ordered Cs1.5K0.5Na1.5Li0.5V2O7 [P-1, triclinic] by ML-r²SCAN → CBM effective mass 18.2 m_e
rubidium niobium sulfide (RbNbS5) [P2_1/c, monoclinic] by ML-r2SCAN+rVV10 → CBM effective mass 3.1 m_e